Learned estimates of DFT results for real and hypothetical materials (not calculations).

[ML-r²SCAN+rVV10 with HSE06 band edges] CuPd(110) on LiTaO3(10−10) (lithium niobate structure): electron barrier = 1.9 eV